Surrogate-model predictions

Crystal & Symmetry & System & Functional & Result \\
\hline
CdTe & F-43m & In migration by the interstitial mechanism, zinc-blende, charge +3 & surrogate r²SCAN & migration barrier 1.05 eV \\
alpha-GaN & - & P dopant on a N site next to a Cu dopant on a Ga site & estimated HSE & binding energy (positive if they attract) (between neutral defects) 1.33 eV \\